At room temperature the ML-estimated melting point of CaSi3 is approximately 1376 kelvin.
At room temperature the ML-estimated melting point of I2O7 is approximately 390 kelvin.